ML estimates.

Fm-3m ZrN(100)/P4/nmm CuMnAs(001) stack / ML-r²SCAN+rVV10 (remark: this method failed a lab check) / ideal work of separation (W_sep) 2.3 J/m²